Task: estimate the ML-DFT-r2SCAN result for the HfNb2GaTc2(110) surface (P-4).
Answer: surface energy 2.40 J/m²

Task: estimate the ML-DFT-r2SCAN result for the SrCaY4Al5Cu3(114) surface (Pmmm).
Answer: surface energy 1.07 J/m²

Q: What does ML-DFT-r2SCAN give for the KAu3Ge(100) surface (P4/nmm)?
A: The surface energy is 0.49 J/m².

Task: estimate the ML-DFT-r2SCAN result for the CeCrTe3(121) surface (Pnma).
Answer: surface energy 0.51 J/m²

Task: estimate the ML-DFT-r2SCAN result for the SrLaGa3OS6(001) surface (P2_1).
Answer: surface energy 0.67 J/m²

Q: What does ML-DFT-r2SCAN give for the BaSr3Pt(110) surface (I4mm)?
A: The surface energy is 0.38 J/m².

Q: What does ML-DFT-r2SCAN give for the Na2ZnH4(101) surface (Pnma)?
A: The surface energy is 0.34 J/m².

Q: What does ML-DFT-r2SCAN give for the La23GdO32Cl8(110) surface (P4mm)?
A: The surface energy is 0.75 J/m².

Task: estimate the ML-DFT-r2SCAN result for the (102) surface of RhSn2 (I4/mcm).
Answer: surface energy 0.85 J/m²

Q: What does ML-DFT-r2SCAN give for the Zr4CuN2(010) surface (Cmcm)?
A: The surface energy is 2.14 J/m².

Task: estimate the ML-DFT-r2SCAN result for the MgVGe(001) surface (P4/nmm).
Answer: surface energy 0.78 J/m²

Q: What does ML-DFT-r2SCAN give for the Ba4Hg3Sb(112) surface (I4/mmm)?
A: The surface energy is 0.47 J/m².

Q: What does ML-DFT-r2SCAN give for the (100) surface of HgZn3In2As2S4 (Pmn21)?
A: The surface energy is 0.45 J/m².

Task: estimate the ML-r²SCAN+rVV10 result for the HfOH·H2O(021) surface (C2/m).
Answer: surface energy 0.59 J/m²

Task: estimate the ML-r²SCAN+rVV10 result for the (112) facet of zinc selenogallate (ZnGa2Se4) (I-4).
Answer: surface energy 0.70 J/m²

Q: What does ML-DFT-r2SCAN give for the BaLaCuS3(101) surface (Pnma)?
A: The surface energy is 0.58 J/m².

Task: estimate the ML-r²SCAN+rVV10 result for the Ba7H12Li2O11S(001) surface (P-1).
Answer: surface energy 0.46 J/m²

Q: What does ML-r²SCAN+U give for the (10-11) surface of Li2Ni2Ti2O7 (P-31m)?
A: The surface energy is 1.07 J/m².

Q: What does ML-DFT-r2SCAN give for the Hf6ReAu5(021) surface (Cmmm)?
A: The surface energy is 1.80 J/m².

Q: What does ML-DFT-r2SCAN give for the GdSc7MoN9(0001) surface (R-3m)?
A: The surface energy is 2.30 J/m².

Task: estimate the ML-DFT-r2SCAN result for the (110) surface of LiV4C4 (I4/mmm).
Answer: surface energy 1.34 J/m²

Q: What does ML-DFT-r2SCAN give for the Fe3Ni8(10-1) surface (C2/m)?
A: The surface energy is 2.55 J/m².

Q: What does ML-DFT-r2SCAN give for the CaPdGe2(010) surface (Cmcm)?
A: The surface energy is 0.91 J/m².

Q: What does ML-DFT-r2SCAN give for the ZrNb3N4(100) surface (Pm-3m)?
A: The surface energy is 1.33 J/m².